Ca2PdGa4Al3 (P-4m2) by ML-r²SCAN → least unscreened plasma energy over polarisations 3.21 eV
Zn4V3W4 (C2/m) by ML-r²SCAN → least unscreened plasma energy over polarisations 2.39 eV
ZnSn2 (Pmm2) by ML-r²SCAN → least unscreened plasma energy over polarisations 6.89 eV
Sr12Sb5 (R32) by ML-r2SCAN+rVV10 → least unscreened plasma energy over polarisations 0.81 eV
CoPt2 (R-3m) by ML-r²SCAN → least unscreened plasma energy over polarisations 3.57 eV
HfVMo2N (P4mm) by ML-r²SCAN → least unscreened plasma energy over polarisations 3.67 eV
Mg2V2CoPd3 (P3_221) by ML-r²SCAN → least unscreened plasma energy over polarisations 2.04 eV
Sr2RhAg3In4 (P-4m2) by ML-r²SCAN → least unscreened plasma energy over polarisations 3.02 eV